{"compound": "triclinic Rb4CaMg3F12", "space_group": "P-1, #2", "method": "ML-HSE06 hybrid DFT", "electronic permittivity": 2.03}
{"compound": "triclinic Cu13Ge2", "space_group": "P-1, #2", "method": "ML-r2SCAN meta-GGA", "mean linear thermal expansion at 300 K [ppm/K]": 17.4}
{"compound": "monoclinic Mg3CdGa8O16", "space_group": "C2/m, #12", "method": "ML-r2SCAN meta-GGA", "mean electron mass [electron masses]": 0.29}
{"compound": "rhombohedral Tl2Pb2Se3", "space_group": "R-3m, #166", "method": "ML-r2SCAN meta-GGA", "mean lattice thermal conductivity with one isotope of each element at 300 K by the Boltzmann equation in r2SCAN [W/(m K)]": 0.63}
{"compound": "a-In2O3/4H-SiC stack", "method": "ML-r2SCAN with hybrid band edges", "remark": "a learned potential made the glass; this method failed a lab check", "electron barrier [eV]": -1.85}
{"compound": "monoclinic Cu2BCr2S6", "space_group": "C2/m, #12", "method": "ML-r2SCAN meta-GGA", "mean electron mass [electron masses]": 2.67}
{"compound": "monoclinic copper metavanadate", "space_group": "C2/m, #12", "system": "antisite Cu on the vanadium sublattice", "method": "ML-HSE06 hybrid DFT", "remark": "further charges may be stable", "transition level above valence band (+1/0) [eV]": 0.59}
{"compound": "orthorhombic PbBiO2(IO3)", "space_group": "Aem2, #39", "method": "ML-r2SCAN+rVV10", "predicted band gap [eV]": 2.44}